Approximate values from a learned model for real and hypothetical materials (not simulated directly).

Task: estimate the ML-r2SCAN+rVV10 with HSE06 band edges result for the TaSi2(10-11)/La2O2Te(103) interface (remark: this method failed a lab check).
Answer: Schottky barrier height for holes 1.3 eV

Q: What does ML-r2SCAN+rVV10 give for Fd-3m TiW(100) [bcc (100)] on Fm-3m Cu(100), fit 2?
A: The Φ(TiW) − Φ(Cu) is -0.8 eV.

Q: What does ML-r²SCAN give for CaMn2 [P63/mmc]?
A: The magnetic transition temperature (MFA) is 934 K.

Task: estimate the ML-r²SCAN result for tetragonal Ti5Si2Bi [No. 140].
Answer: reflectivity for light of wavelength 450 nm 45 %

Q: What does ML-r²SCAN give for orthorhombic ordered Sr0.5Ca0.5CuO2 [No. 38]?
A: The ΔE to next VB (same spin) is 0.33 eV.

Task: estimate the ML-r²SCAN result for Na2Fe12P7 [P-6].
Answer: spin polarisation P(EF) -11 %

Task: estimate the ML-r²SCAN result for Sc2Si3Ir [P63/mmc].
Answer: atomisation energy per atom 5.8 eV atom⁻¹

Task: estimate the ML-r²SCAN result for orthorhombic Ca2RhIrO2 (calcium rhodium iridium oxide) [No. 47].
Answer: ε″ (interband, 1.5 eV) 10